Estimates, from a fitted model

# ML-estimated Young's modulus [GPa]; ML-estimated volume per atom [Å³]; ML-estimated θ_D [kelvin]
FeNdGe = 105 19.8 280
Eu₁.₉₂Gd₀.₀₈O₃ = 144 15.8 352
Al₀.₂₀₁Ga₀.₁₃₄Fe₀.₃₃₅Mo₀.₃₃ = 239 13.6 445
YIO (P4/nmm, tetragonal) = 56 24 224
SiC₁.₀₁₇B₀.₀₁₄₁Ga₀.₀₀₀₉ = 424 10.4 1092
Ni₀.₄₃Cu₀.₅₇ = 172 11.4 389
Bi2Si2O7 = 107 13.9 362
AlFe₄ = 183 12.2 439
YN₂ = 219 12.1 512
TbLu2 (Fd-3m) = 65 30 175
ZrSiC = 293 13.7 635
Dy₃Nb₀.₉Ta₀.₁O₇ (Fm3̄m, cubic) = 201 13.3 432
Lu₂Al₂Er₂Si₆O₂₁ = 194 12.2 553
Co₃AlN = 255 10.2 500
RbLiH4SeO5 = 28.8 12.4 281
Sr₃Si₂Se₇ = 47.0 28 220